Values estimated by a neural network for materials that may not exist (not calculations):

Compound; Symmetry; Case; Theory; Remark; Result
magnesium pyrovanadate; P-1, No. 2; Li_Mg; ML-r2SCAN with HSE06 band edges; further charges may be stable; transition level above valence band (0/-1) 1.3 eV
N5 Si4 Ta1; I4/m, No. 87; V_N (q = 0), in the nitrogen-rich limit; ML-r²SCAN; -; formation energy 2.6 eV
P3121 BaZnO2(10-10) on F-43m GaAs(110); -; -; ML-r2SCAN+rVV10 with HSE06 band edges; -; valence offset (film less substrate) -2.1 eV
lanthanum hafnium boride (LaHfB4); P6/mmm, No. 191; pair of B_La and La_B antisite defects, charge: 0; ML-r²SCAN; -; energy to exchange two nearby atoms 9.8 eV
PtCoO2 on GaAs(001); -; -; ML-r²SCAN; -; interface energy -1.7 J/m²
La-Ru-Au compound La4Ru2Au; Cc, No. 9; -; ML-r²SCAN; -; formation energy -0.5 eV/atom
Li8 O9 Te2; P-1, No. 2; -; ML-HSE06; -; electronic permittivity 3.2
cubic IrP3 (100) on top of rhombohedral CrCl3 (0001); -; -; ML-r2SCAN+rVV10 with HSE06 band edges; -; valence offset (film less substrate) 3.0 eV
NiAs2 on CdSe(10-10); -; -; ML-r²SCAN; -; interface energy 1.0 J/m²
Y-Ru-Zn compound Y2RuZn; Fm-3m, No. 225; -; ML-r²SCAN; -; plasma frequency 4.8 eV
Pd(CrO4)2; C2/m; (110) surface, from the bulk band edges; ML-r2SCAN+rVV10; -; ionization potential 8.9 eV
Ac-Co-Re-Ni compound AcCoReNi6; C2, No. 5; -; ML-r²SCAN; -; bulk modulus 158 GPa
Nd2CrTe2SO2; P1; -; ML-r2SCAN, quasi-harmonic to first order; -; mean linear thermal expansion at 300 K by r2SCAN 12 10⁻⁶/K
Fm-3m LiCl(100) on R-3 Ba2BiSbO6(10-14); -; -; ML-r2SCAN+rVV10; this method failed a lab check; work of separation 0.5 J/m²
F1 I2 La1; I4/m, No. 87; -; ML-HSE06; -; predicted band gap 3.7 eV
barium hafnium titanium oxide (Ba3HfTi2O9); P-3m1, No. 164; V_O (q = 0), in the oxygen-rich limit; ML-r²SCAN; -; formation energy 5.8 eV
cesium thallium mercury telluride (CsTlHg2Te4); P63mc, No. 186; (11-20) facet; ML-r²SCAN; -; ionization potential 4.9 eV
1L Bi2Te3 contacted by NiAl (110); -; -; ML-r2SCAN+rVV10 with HSE06 band edges; this method failed a lab check; electron barrier -0.7 eV
magnesium germanium arsenide; Pna21, No. 33; Ge_As; ML-HSE06; further charges may be stable; transition level above valence band (0/-1) 0.6 eV
K-Mg-Pd compound KMg4Pd15; P4/mmm, No. 123; -; ML-r²SCAN; -; formation energy -0.3 eV/atom
strontium iron oxide (Sr3Fe2O7); Cmcm, No. 63; V_O (q = 0), in the oxygen-rich limit; ML-r²SCAN; -; formation energy 0.9 eV
SrRu2Al10; Cmcm; -; ML-r²SCAN; -; bulk modulus 110 GPa
Sc-Ag compound Sc5Ag3; Pmmm, No. 47; -; ML-r²SCAN; -; formation energy -0.2 eV/atom
C9H6N2O5; P-1; neutral C vacancy, C-rich; ML-r²SCAN; -; formation energy 0.4 eV
hafnium tin oxide (HfSn2O6); P42/mnm, No. 136; -; ML-r²SCAN; -; predicted band gap 2.9 eV
C6 Mo1 N6 Na2(10-10) slab; P-31m, No. 162; -; ML-r2SCAN+rVV10; -; ionization potential 6.2 eV
amorphous Ta51Bi49 oxide; -; -; ML-r2SCAN+rVV10; a learned potential made the glass; formation energy -2.4 eV/atom
hafnium titanium germanide (Hf2Ti3Ge4); P21/c, No. 14; -; ML-r2SCAN+rVV10; -; bulk modulus 150 GPa
Ca-Ru compound CaRu; Pm-3m, No. 221; -; ML-r²SCAN; -; resistivity at 300 K 19 μΩ cm
orthorhombic PdSi (101) on top of cubic Xe (100); -; -; ML-r2SCAN+rVV10 with HSE06 band edges; this method failed a lab check; electron barrier 3.3 eV
chromium hafnium aluminum boride (CrHfAlB6); P6mm, No. 183; -; ML-r²SCAN; -; resistivity at 300 K 20 μΩ cm
trigonal MgI2 (01-11) on top of orthorhombic CaH2 (001); -; -; ML-r2SCAN+rVV10 with HSE06 band edges; -; valence offset (film less substrate) -0.3 eV